Predictions of a model fitted to DFT (not first-principles results)

B<sub>23</sub>Ge<sub>50</sub>N<sub>27</sub> glass (3.157 g/cc); ML-r2SCAN+rVV10 (remark: a learned potential made the glass); Young's modulus 228 GPa
amorphous Si85Al15 oxynitride with 58% N; ML-r2SCAN+rVV10 (remark: a learned potential made the glass); Young's modulus 185 GPa
amorphous Fe46Ni44B10; ML-r²SCAN (remark: a learned potential made the glass; the modulus is about 15% above a fully relaxed glass's); Young's modulus 139 GPa
amorphous Si77Al18Mo5 oxide; ML-r2SCAN+rVV10 (remark: a learned potential made the glass); Young's modulus 70 GPa
Hf<sub>0.46</sub>Te<sub>0.25</sub>Zr<sub>0.24</sub>La<sub>0.05</sub>O<sub>1.975</sub> glass; ML-r2SCAN+rVV10 (remark: a learned potential made the glass); Young's modulus 99 GPa
Ge<sub>11</sub>S<sub>38</sub>Se<sub>51</sub> glass; ML-r2SCAN+rVV10 (remark: a learned potential made the glass); Young's modulus 11.2 GPa
Al<sub>0.66</sub>La<sub>0.26</sub>Hf<sub>0.08</sub>O<sub>1.54</sub> glass; ML-r2SCAN+rVV10 (remark: a learned potential made the glass); Young's modulus 114 GPa
amorphous Al68Ni32 oxide; ML-r2SCAN+rVV10 (remark: a learned potential made the glass); Young's modulus 145 GPa
amorphous Ta88Ga8Ti4 oxide; ML-r2SCAN+rVV10 (remark: a learned potential made the glass); Young's modulus 90 GPa
Al<sub>0.88</sub>Ba<sub>0.12</sub>O<sub>1.44</sub> glass; ML-r2SCAN+rVV10 (remark: a learned potential made the glass); Young's modulus 119 GPa
Zr<sub>0.33</sub>Hf<sub>0.3</sub>Y<sub>0.2</sub>Si<sub>0.17</sub>O<sub>1.9</sub> glass; ML-r2SCAN+rVV10 (remark: a learned potential made the glass); Young's modulus 123 GPa
amorphous Mo68P32 oxynitride with 46% N; ML-r2SCAN+rVV10 (remark: a learned potential made the glass); Young's modulus 115 GPa
glassy B<sub>5</sub>Co<sub>90</sub>Si<sub>5</sub>; ML-r²SCAN (remark: a learned potential made the glass; the modulus is about 15% above a fully relaxed glass's); Young's modulus 159 GPa
amorphous Bi65W24Pb11 oxide; ML-r2SCAN+rVV10 (remark: a learned potential made the glass); Young's modulus 39.4 GPa
glassy Fe<sub>38</sub>Ni<sub>52</sub>Zr<sub>10</sub>; ML-r²SCAN (remark: a learned potential made the glass; the modulus is about 15% above a fully relaxed glass's); Young's modulus 130 GPa
Zr<sub>0.53</sub>Ti<sub>0.42</sub>Ba<sub>0.05</sub>O<sub>1.95</sub> glass; ML-r2SCAN+rVV10 (remark: a learned potential made the glass); Young's modulus 124 GPa